Surrogate-model predictions

According to surrogate HSE06, a complex of iron substituting for aluminum and a manganese interstitial in wurtzite AlN has a binding energy with the Fermi level at the valence band's top of -0.16 eV. According to ML-predicted HSE06, the 1NN complex of the Pt-on-C substitution with Sc at a site normally held by C in 4H-SiC has a fixed-charge binding energy (q = 0) of 1.33 eV. At the ML-HSE06 level, C substituting for Al and the Na-on-Al substitution on neighbouring sites in α-Al2O3 (remark: shallow levels aren't counted) shows a -2/-3 ionization level above the VBM of 5.87 eV. According to ML-predicted HSE06, a complex of interstitial O and N occupying one O site at nearest-neighbour separation in α-quartz SiO2 (remark: shallow levels aren't counted) has a -1/-3 level, VBM-referenced of 6.1 eV. According to ML-predicted HSE06, As on O's site next to P on O's site in cubic In2O3 has a complex binding energy for total charge 0 of 1.77 eV. According to ML-estimated HSE06, the Ni_i defect as a nearest neighbour of C on the B sublattice in h-BN [P63/mmc] has a binding energy evaluated at mid-gap of 0.56 eV. According to estimated HSE06, Sn on Ge's site next to Te on Ge's site in diamond-cubic Ge [Fd-3m] has a binding energy (positive if they attract) (Sn_Ge(0) + Te_Ge(+2) → Sn_Ge–Te_Ge(+2)) of 0.06 eV. At the ML-predicted HSE06 level, Cd on Si's site next to Ta on Si's site in hafnon, HfSiO4 shows a defect-pair binding energy for Cd_Si(-2) + Ta_Si(+1) → Cd_Si–Ta_Si(-1) of 0.74 eV.